Compound	Symmetry	Case	Functional	Remark	Result
Rb2PuTa3O12	R-3m	-	ML-r²SCAN+rVV10	-	B_0 120 GPa
bismuth	R-3m	dilute Ga solute	ML-r²SCAN+rVV10	-	solution energy referenced to the solute's elemental chemical potential 0.59 eV
Be8Ge7SiAs4P12	P1	oxygen substituting for phosphorus	ML-r²SCAN with HSE06 band edges	further charges may be stable	(0/-) defect level above the top of the valence band 0.83 eV
Cs2TlLi2Br6	C2/m	-	ML-HSE	-	predicted VBM–CBM gap 0.99 eV